(130) orthorhombic SrBaMgSbP surface in No. 36 by ML-r2SCAN+rVV10 → tensile surface stress averaged over directions 0.36 N/m
trigonal LaAuPt2Ag2 in No. 164 by ML-r²SCAN → universal anisotropy index 0.69
CaPt(TbO3)2 in R-3 by ML-r²SCAN → vibrational free energy (298 K) 28 meV/atom
trigonal MgI2 (0001) covered by hexagonal MgB2 (0001) by ML-r2SCAN+rVV10 → interface dipole 0.55 eV
Cd11Ge2Te11 in Pmm2 by ML-r2SCAN + spin-orbit coupling → r2SCAN gap with the coupling 0.58 eV
orthorhombic CuAuSb2 in No. 38 by ML-r²SCAN → resistivity times mean free path along best axis 9.8 ×10⁻¹⁶ Ω m²
tetragonal Pt12GaSb3 in No. 123 by ML-r²SCAN → unscreened plasma energy of free electrons 2.85 eV
hexagonal TaP in No. 194 by ML-r²SCAN → interband ε2 (1.25 eV) 28.9
monoclinic Zn2MnTe3 in No. 9 by ML-r2SCAN+U shifted to the HSE06 gap → refractive index at long wavelengths 2.64
GaScO3 in Pnma by ML-r²SCAN → elastic constant (C11) 361 GPa
rhombohedral InGeSe3 in No. 148 by ML-HSE06+D3 → predicted band gap with spin-orbit coupling 1.40 eV
hexagonal Zr2CS in No. 194 by ML-r²SCAN → longitudinal sound speed 7.43 km/s
tetragonal Nb6VRu in No. 139 by ML-r²SCAN → Debye temperature 342 K
tetragonal TiAlN2 (001) [rock salt (100)] covered by tetragonal WSi2 (001) by ML-r2SCAN+rVV10 → contact potential 2.95 eV
double perovskite Ca2CoWO6 by ML-r2SCAN+U shifted to the HSE06 gap → refractive index at long wavelengths 2.16
orthorhombic LaBaNiIr in No. 38 by ML-r²SCAN → cohesive energy with spin-orbit coupling 4.49 eV/atom
tetragonal RaO in No. 129 by ML-r2SCAN+rVV10 → distance to the next valence band 0.024 eV
tetragonal Ca2TiBr2Cl4 in No. 139 by ML-r2SCAN+rVV10 → hole mass (in the ab plane) 10.4 m_e
trigonal Yb6TeS2O6 in No. 147 by ML-r²SCAN → width of hyperbolic range 0.002 eV
CaSnV2O8 in C2/m by ML-r²SCAN → reflectance below the gap 0.094
rhombohedral Pd3Sn2S2 in No. 166 by ML-r2SCAN+rVV10 → least unscreened plasma energy over polarisations 2.54 eV
trigonal In2Ta3HS6 in No. 165 by ML-r2SCAN+rVV10 → interband ε2 (1 eV) 7.4
monoclinic RhIn5Zn6 in No. 12 by ML-r²SCAN → states at Fermi level with spin-orbit coupling 0.338 per eV per atom
rhombohedral K2Sn2O3 in No. 166, absolute temperature 300 K by ML-r²SCAN → lattice thermal conductivity (c) 1.27 W/(m K)